Surrogate-model predictions for known or invented materials

When the Co-Ru-Ga compound CoRu₆Ga₅ in Immm is calculated with ML-r2SCAN, the plasma frequency is 4.0 eV. When AgMnS₂ (silver manganese sulfide) in P4/mmm is calculated with ML-r2SCAN, the plasma frequency is 3.7 eV. When Hf₃ScAl₄Cu₄Ag₂Pt₂ in Pmc2₁ is calculated with ML-r2SCAN, the plasma frequency is 2.9 eV. We ran ML-r²SCAN, from the Fermi surface on the In-Ga-Ag compound InGaAg₈ in R3̄ and found that its mean plasma energy ħω_p is 6.9 eV. When the Ti-Nb-Au compound Ti₅Nb₂Au in I4/mmm is calculated with ML-r2SCAN, the plasma frequency is 3.6 eV. We ran ML-r2SCAN on MoZn5Al8 in P-6m2 and found that its plasma frequency is 4.6 eV. When the Ti-Cr-Ir compound TiCr₂Ir₃ in R3c is calculated with ML-r2SCAN, the plasma frequency is 2.6 eV. We ran ML-r2SCAN on LaPdGa₂Si (lanthanum palladium gallium silicide) in Cmcm and found that its plasma frequency is 4.0 eV. When the Ni-Ru-Ir compound Ni₂RuIr₂ in Immm is calculated with ML-r2SCAN, the plasma frequency is 5.6 eV. We ran ML-r2SCAN on the Mg-In-Bi compound Mg₆InBi in P4/mmm and found that its plasma frequency is 6.5 eV. When the Ca-Pr-Pd compound Ca₂PrPd₃ in Cmmm is calculated with ML-r²SCAN+rVV10, the plasma frequency is 4.5 eV. When MgZnSi₃Pt in P4/mmm is calculated with ML-r2SCAN, the plasma frequency is 4.6 eV. When the Nb-Al-Ag-Pd compound Nb₂Al₁₀AgPd₇ in P1̄ is calculated with ML-r2SCAN, the plasma frequency is 3.7 eV. When Sr₂CoN (strontium cobalt nitride) in P4/mmm is calculated with ML-r2SCAN, the plasma frequency is 1.9 eV. We ran ML-r2SCAN on the Mg-Au-Zn compound MgAuZn in Cm and found that its plasma frequency is 7.0 eV. We ran ML-r²SCAN+rVV10 on Sn₂SbSe₄ in Fdd2 and found that its plasma frequency is 2.1 eV. We ran ML-r2SCAN on CCr₃ in Fm3̄m and found that its plasma frequency is 2.4 eV. We ran ML-r2SCAN on Ti3Al6Co2Pd2 in R-3m and found that its plasma frequency is 2.4 eV. We ran ML-r2SCAN on the Zn-Fe-Ni-Pt compound ZnFe₃Ni₈Pt₃ in Pmm2 and found that its plasma frequency is 4.9 eV. We ran ML-r²SCAN, from the Fermi surface on the Al-Ga-Cu compound Al₇Ga₇Cu₁₀ in P3̄m1 and found that its mean plasma energy ħω_p is 5.8 eV. When Mn₅Zn₂Co₆Cu₅Ni₆ in Immm is calculated with ML-r2SCAN, the plasma frequency is 4.7 eV. When the Ba-Zn-Ag-Sn compound Ba₃Zn₈Ag₂Sn₆ in P4/mmm is calculated with ML-r2SCAN, the plasma frequency is 3.7 eV. We ran ML-r2SCAN on La₃Sc₃Si₆Pd₅ in P1̄ and found that its plasma frequency is 2.3 eV. We ran ML-r2SCAN on Fe3Ni4Ir in C2/m and found that its plasma frequency is 5.0 eV. We ran ML-r2SCAN on the Cr-Rh-Cu compound Cr₂Rh₃Cu in P4/mmm and found that its plasma frequency is 4.2 eV. We ran ML-r2SCAN on the Y-Fe-Sn compound Y₆FeSn₂ in Fm3̄m and found that its plasma frequency is 2.0 eV. When the Ba-Ag-Au compound Ba₈AgAu₄ in C2/m is calculated with ML-r2SCAN, the plasma frequency is 1.9 eV. We ran ML-r2SCAN on Ho2Re3Si5 in P4/mnc and found that its plasma frequency is 1.9 eV. When NaBi₃S₄ (sodium bismuth sulfide) in C2/m is calculated with ML-r²SCAN+rVV10, the plasma frequency is 4.2 eV. We ran ML-r2SCAN on Mn3Fe2NiGe3 in Amm2 and found that its plasma frequency is 3.4 eV. We ran ML-r²SCAN, from the Fermi surface on Mo₂ZnC (molybdenum zinc carbide) in P6₃/mmc and found that its mean plasma energy ħω_p is 4.5 eV. When Ba₂Sr₄Si₃Ge₆ in Pm is calculated with ML-r2SCAN, the plasma frequency is 2.0 eV.